This document contains no calculations or measurements, only machine-learned estimates of what each named method would give. Some random noise has been added.

The ML-HSE06 number for the total binding energy of a complex of one vacancy and one Te and one B on adjoining lattice sites in silicon (remark: all defects neutral) is 3.71 eV.
For reference, the ML-HSE06 capture energy (drop in energy on adding one neutral interstitial to the neutral cluster) for the complex formed when one C atom in an interstitial position joins the Te3V complex in germanium is about 1.22 eV.
Density functional theory with ML-HSE06 puts the pairing energy (isolated neutral defects minus neutral pair, positive if bound) for Re at a site normally held by Ge and the La-on-Ge substitution on neighbouring sites in Ge (Fd-3m) at 2.00 eV.
For the nearest-neighbour configuration of one O atom in place of a host Ge atom and the H_i defect in SiGe, ordered as zinc blende (the real alloy is random), the ML-HSE06 neutral-state binding energy is about 2.0 eV.
Question: For the complex formed when the C_i defect joins a vacancy with one As on neighbouring lattice sites in Ge (remark: all defects neutral), what is the interstitial-to-cluster binding energy in ML-HSE06? Answer: 3.65 eV.
ML-HSE06 | Si containing one Zn atom in an interstitial position attached to the Mg4V complex | neutral-interstitial binding energy | about 3.1 eV
The ML-HSE06 interstitial trapping energy for a vacancy with four B on neighbouring lattice sites in Ge (Fd-3m) with an interstitial Cr atom attached (remark: all defects neutral) is 3.48 eV.
For a vacancy with one C and three Zn on neighbouring lattice sites in germanium (remark: all defects neutral), the total vacancy-dopant binding energy at the ML-HSE06 level of theory is 2.62 eV.
For Si containing an extra Zr atom between lattice sites attached to a cluster of one Sb substituted next to a vacancy, we find the ML-HSE06 interstitial binding energy (relative to the existing neutral cluster and a distant neutral interstitial, positive if bound) to be about 3.2 eV.
For SiGe, ordered as zinc blende (the real alloy is random) with As at a site normally held by Ge sitting right next to one Y atom in place of a host Ge atom, the defect binding energy (pair and separate parts all uncharged, positive means bound) expected from ML-HSE06 is 1.3 eV.
Method: ML-HSE06; property: binding energy (energy released when two neutral defects form a neutral pair); structure: Si (Fd-3m) containing a single B interstitial and Zr on the Si sublattice as nearest neighbours; value: 3.4 eV.
The table lists the ML-HSE06 pair dissociation energy (energy needed to split the neutral pair into isolated neutral defects) for the Se-on-Si substitution adjacent to one La atom in place of a host Si atom in Si (Fd-3m) as 2.41 eV.
The pairwise binding energy obtained with ML-HSE06 for a complex of the Ta interstitial and a single Pd atom replacing Ge at nearest-neighbour separation in germanium (remark: all defects neutral) is about 2.1 eV.
